* double perovskite Ca2ScSbO6, Ge replacing Sb: ML-r²SCAN with HSE06 band edges (remark: further charges may be stable) (0/−1) acceptor level above the valence band 1.28 eV
* BaSrMgAs2 (space group Cmc21, No. 36): ML-r²SCAN+rVV10 CBM effective mass 0.39 mₑ
* DyGaO3 (space group P-1, No. 2): ML-r2SCAN (remark: without LO-TO splitting) highest phonon wavenumber at q = 0 (without LO–TO splitting) 753 cm-1
* Ta4W3Si2 (space group I4/mmm): ML-r2SCAN bulk modulus B0 242 GPa
* SrHf(BO3)2 (space group P-3m1): ML-PBE0 E_form -3.07 eV per atom
* Li3AlAs2 (space group Ibam, No. 72), As monovacancy: ML-r²SCAN with HSE06 band edges (remark: further charges may be stable) (0/−1) acceptor level above the valence band 1.56 eV
* tetragonal PtS (101)/cubic Bi2Sn2O7 (110) heterojunction: ML-r²SCAN+rVV10 with HSE06 band edges valence band offset ΔEv (positive if lower in Bi2Sn2O7) 1.84 eV
* Ti2AlSiNi4 (space group P2, No. 3), (102) surface plane: ML-r2SCAN electron work function 4.27 eV
* cubic CdTe (111)B/monoclinic LaVO4 (010) heterojunction, lattice match 3: ML-r²SCAN+rVV10 with HSE06 band edges valence band offset ΔEv (positive if lower in LaVO4) 3.35 eV
* VCrPt14 (space group P4/mmm, No. 123): ML-r2SCAN E_form -0.23 eV per atom
* HfZr2ScMo28 (space group Pmma, No. 51): ML-r2SCAN E_form -0.06 eV per atom
* Sr6CaCr4SnO19 (space group R3, No. 146): ML-HSE06 high-frequency dielectric constant ε∞ 4.14
* YCBr homobilayer: ML-r²SCAN+rVV10 (remark: this method failed a lab check) energy per unit area required to separate the layers 0.226 J m-2
* Sr4Cd2N (space group C2/m): ML-r2SCAN elastic shear modulus 14.0 GPa
* amorphous Se65Cu35 oxide: ML-r²SCAN+rVV10 (remark: a learned potential made the glass) formation energy -1.13 eV per atom
* IrSi on amorphous HfSiO4: ML-r2SCAN (remark: a learned potential made the glass) unrelaxed work of adhesion 1.03 J m-2
* GaSb0.4375As0.5625/GaSb0.125As0.875 heterojunction, (001) orientation, at the in-plane lattice constant of InP: ML-HSE06 with spin–orbit coupling (remark: this method failed a lab check) conduction band offset ΔEc (positive if lower in GaAs0.5625Sb0.4375) -0.22 eV
* Rb9In5As8 (space group Ccce, No. 68): ML-HSE06 high-frequency dielectric constant ε∞ 6.84
* TmWO6 (space group Pc, No. 7): ML-HSE06, on the structure from r²SCAN+U high-frequency dielectric constant ε∞ 3.79
* TaNi2C3 (space group Immm, No. 71): ML-PBEsol elastic shear modulus 141 GPa
* Cs3CeBi2S6 (space group C2/m), (111) surface, from the bulk band edges: ML-HSE06 ionization potential (IP) 3.87 eV
* α-Ta, dilute Sb solute: ML-r2SCAN heat of solution with respect to the pure elemental solute -0.46 eV
* a-Ta0.8Si0.2O2.06N0.23 on top of InP: ML-r²SCAN with hybrid band edges (remark: a learned potential made the glass; this method failed a lab check) electron injection barrier 1.82 eV
* amorphous aluminum yttrium silicon oxide (Y/(Al+Y+Si) = 0.34, Si/(Al+Y+Si) = 0.2): ML-r2SCAN (remark: a learned potential made the glass) static dielectric constant ε0 10.6
* amorphous lanthanum hafnium tellurium oxide (Hf/(La+Hf+Te) = 0.18, Te/(La+Hf+Te) = 0.07): ML-r²SCAN+rVV10 (remark: a learned potential made the glass) elastic modulus 83 GPa
* SrAl2O4 (space group P21/m, No. 11), Cl replacing O, Δμ at the growth limit of lowest defect ΔHf: ML-r²SCAN with HSE06 band edges (remark: further charges may be stable) formation energy for EF in the middle of the band gap 2.25 eV
* monolayer WSe2/NiAl (110): ML-r²SCAN+rVV10 rigid work of separation 0.57 J m-2
* Li8Zn2CuAg6F21 (space group P2/c, No. 13): ML-r2SCAN CBM effective mass 14.0 mₑ
* ZrSi2/c-BN (001): ML-r2SCAN interfacial energy γ 2.66 J m-2
* SrPbHf2O6 (space group R3, No. 146), (11-23) surface plane, from the bulk band edges: ML-r2SCAN ionization potential (IP) 5.69 eV
* Sc3WRe5 (space group P4222): ML-r2SCAN elastic shear modulus 80 GPa
* amorphous CaZnWON (14.3 at.% Ca, 13.1 at.% Zn, 12.3 at.% W, 52.5 at.% O and 7.8 at.% N): ML-r²SCAN+rVV10 (remark: a learned potential made the glass) elastic modulus 64 GPa